Estimates from a network trained on simulations (not simulated directly):

1. BaSbO2Cl (Cmcm), tungsten-on-antimony substitution (WSb): ML-r2SCAN with HSE06 band edges (remark: further charges may be stable) (0/1+) thermodynamic transition level above the valence band edge 2.49 eV